Neural-network predictions for possibly hypothetical materials (not calculations):

[ML-r²SCAN+rVV10 with HSE06 band edges] cubic SrCl2(110) deposited on tetragonal CuGaS2(110): conduction-band offset (film minus the substrate) = 1.60 eV